README: all listed values are machine-learned estimates of what the stated method would give and should not be cited as calculations or measurements. Some random noise has been added.

Property: segregation energy (final minus initial energy as the dopant leaves the semiconductor interior for the best interface site); system: one Bi atom in place of a host Si atom at the interface of SiGe(110) with an overlayer of Hf5Ge3 (remark: an idealized interface); estimated r2SCAN meta-GGA value: about -1.00 eV.
At the estimated HSE06 hybrid DFT level, the pair binding energy (neutral pair from neutral constituents, isolated defects minus complex) for a vanadium interstitial next to Li incorporated on the Si sublattice in 4H-silicon carbide is 5.94 eV.
Going by estimated HSE06 hybrid DFT, the association energy (energy cost of separating the pair) for neutral pair from neutral constituents for the (Hf<sub>Si</sub> + Re<sub>Si</sub>) complex in zinc blende Si<sub>0.5</sub>Ge<sub>0.5</sub> (an ordered alloy) should be 0.8 eV.
At the estimated r2SCAN meta-GGA level, the interfacial segregation energy (energy at the preferred interface site, taking the semiconductor interior as zero) for P at a site normally held by Si at the Si(110) face beneath a layer of Cr3Si (remark: an idealized interface) is -0.8 eV.
